Learned estimates of DFT results for possibly hypothetical materials (not calculations):

When ordered CaMg0.5Zn1.5Ge2 in P-4m2, No. 115 is calculated with ML-r2SCAN, the crystal density is 4.97 g cm⁻³.